Please note that all values here are machine-learned estimates of the indicated method's results, not actual calculations or measurements. Some random noise has been added.

The predicted film-substrate work of separation (including relaxation, with the impurity remaining on the surface where it is more stable) for the Co(0001)-on-TaN(110) (rock salt type) interface carrying hydrogen at a coverage of 2/3 ML (remark: not checked against measurements), using ML-estimated DFT (r2SCAN), is about 2.6 J m⁻².
The entry for a complex of Zr replacing N and Cl replacing O (ZrN–ClO) in sinoite (disilicon dinitride oxide) records the ML-estimated hybrid DFT (HSE06) complex binding energy (positive means attraction) for neutral pair from neutral constituents as 4.2 eV.
In ML-estimated hybrid DFT (HSE06), the complex binding energy (neutral pair from neutral constituents, positive means attraction) associated with an As–Na defect pair (As<sub>N</sub>–Na<sub>i</sub>) in beta-Si<sub>3</sub>N<sub>4</sub> is 0.3 eV.
ML-estimated hybrid DFT (HSE06) puts the binding energy (positive if they attract) (between neutral defects) for the sulfur-cobalt pair (S(P)–Co(Ga)) in zinc-blende GaP at 0.4 eV.
Entry for the Al(111)/fluorite-type SrF₂(110) boundary decorated with 0.18 ML of hydrogen (remark: this method failed a lab check: a work of adhesion's change between two substrates): ML-estimated r²SCAN+rVV10 work of separation = 0.6 J m⁻².
This section concerns a complex of a vacant tin site and a cobalt-for-tin substitution in cassiterite (tin dioxide), whose Eb (neutral pair from neutral constituents, energy cost of separating the pair) in ML-estimated hybrid DFT (HSE06) is 1.0 eV.
When a complex of Te substituting for O and the Ru interstitial (Te(O)–Ru(i)) in disilicon dinitride oxide (Si2N2O) (Cmc2_1) is treated with ML-estimated hybrid DFT (HSE06), the binding energy (positive if they attract) (between neutral defects) is 0.3 eV.
Entry for a Ta–Y defect pair (TaSi–YGe) in zinc-blende Si0.5Ge0.5 (F-43m, an ordered alloy): ML-estimated hybrid DFT (HSE06) binding energy E_b (isolated defects minus complex) for neutral defects = 3.93 eV.
System: interstitial Na next to interstitial Pd in BN (F-43m); functional: ML-estimated hybrid DFT (HSE06); binding energy of the complex (neutral pair from neutral constituents, isolated defects minus complex): 3.9 eV.
The ML-estimated DFT (r2SCAN) number for the segregation energy (minimum dopant energy over interface sites minus its energy within the semiconductor) of gallium on a host lattice site at the interface between PtGa₂ (fluorite type) and Ge(111) (remark: an idealized interface) is -0.3 eV.
We report the ML-estimated DFT (r2SCAN) segregation energy (best interface site versus semiconductor bulk, negative values favour pile-up) for an interstitial nitrogen atom at the buried interface of a-Y₂O₃-covered Si(001) (remark: an idealized interface; a learned potential made the glass) as -2.4 eV.
Within the ML-estimated DFT (r2SCAN) approximation, the relaxed work of adhesion for Sb(0001)/ZrO2-terminated cubic perovskite-type BaZrO₃(001) with 2.4 atoms/nm² of oxygen between film and substrate (remark: not checked against measurements) takes the value 0.4 J m⁻².
When a vacancy of Si next to F on O's site in HfSiO4 (I41/amd) is treated with ML-estimated hybrid DFT (HSE06), the binding energy (isolated defects minus complex) for neutral pair from neutral constituents is 5.8 eV.
Note on one iron atom in an interstitial position at the boundary between Ge(110) and a film of Ti₂Pd (relaxed from COD 1522585) (remark: an idealized interface): segregation energy with ML-estimated DFT (r2SCAN) is -4.0 eV.
Here the binding energy of the complex for neutral pair from neutral constituents (positive if bound) for the (F_Te–Na_Cd) defect complex in CdTe (cadmium telluride) is given by ML-estimated hybrid DFT (HSE06) as about 2.5 eV.
Property: interface segregation energy; system: a single ruthenium interstitial where Ti₂N (relaxed from COD 1100031) meets Ge(111) (remark: an idealized interface); ML-estimated DFT (r2SCAN) value: about -2.27 eV.
For a system consisting of Bi on Te's site next to Cr on Zn's site in ZnTe (F-43m), the ML-estimated hybrid DFT (HSE06) binding energy (energy cost of separating the pair) for neutral defects is 1.97 eV.
With ML-estimated hybrid DFT (HSE06), the sequential binding energy (energy with which the preformed neutral cluster holds one further neutral interstitial) for the defect in Si made by adding chlorine at an interstitial site to a vacancy with one Ga on neighbouring lattice sites is 4.15 eV.
